Au3Pt on amorphous ZrO2 by ML-r²SCAN (remark: a learned potential made the glass) => unrelaxed work of separation 0.69 J/m²
AgIr gate electrode on amorphous SiO2 by ML-r²SCAN (remark: a learned potential made the glass) => unrelaxed work of separation 0.25 J/m²
largely disordered Hf3Os gate electrode on amorphous HfO2 by ML-r²SCAN (remark: a learned potential made the glass) => unrelaxed work of separation 4.16 J/m²
largely disordered Mg3Cu gate electrode on amorphous ZrO2 by ML-r²SCAN (remark: a learned potential made the glass) => unrelaxed work of separation 2.43 J/m²
Al3Zr gate electrode on amorphous HfO2, with 7 interfacial O atoms per nm² by ML-r²SCAN (remark: a learned potential made the glass) => unrelaxed work of separation 3.05 J/m²
largely disordered AlHf gate electrode on amorphous Al2O3, with 7 interfacial O atoms per nm² by ML-r²SCAN (remark: a learned potential made the glass) => unrelaxed work of separation 2.50 J/m²
ZrSi gate electrode on amorphous HfSiO4 by ML-r²SCAN (remark: a learned potential made the glass) => unrelaxed work of separation 1.57 J/m²
crystalline Pd gate electrode on amorphous HfO2, with 4.5 interfacial O atoms per nm² by ML-r²SCAN (remark: a learned potential made the glass) => unrelaxed work of separation 1.87 J/m²
Be3Sn gate electrode on amorphous HfSiO4 by ML-r²SCAN (remark: a learned potential made the glass) => unrelaxed work of separation 1.42 J/m²
Ni3Be on amorphous Al2O3 with 4.5 O/nm² between them by ML-r²SCAN (remark: a learned potential made the glass) => unrelaxed work of separation 2.66 J/m²
crystalline ZrAgN2 gate electrode on amorphous Al2O3 by ML-r²SCAN (remark: a learned potential made the glass) => unrelaxed work of separation 1.80 J/m²
crystalline ZrN gate electrode on amorphous Al2O3 by ML-r²SCAN (remark: a learned potential made the glass) => unrelaxed work of separation 1.80 J/m²
Co3Ru gate electrode on amorphous ZrO2 by ML-r²SCAN (remark: a learned potential made the glass) => unrelaxed work of separation 2.03 J/m²
W3Mn gate electrode on amorphous Al2O3 by ML-r²SCAN (remark: a learned potential made the glass) => unrelaxed work of separation 2.48 J/m²
SrTi gate electrode on amorphous HfSiO4 by ML-r²SCAN (remark: a learned potential made the glass) => unrelaxed work of separation 2.65 J/m²
BeSr gate electrode on amorphous HfO2 by ML-r²SCAN (remark: a learned potential made the glass) => unrelaxed work of separation 2.62 J/m²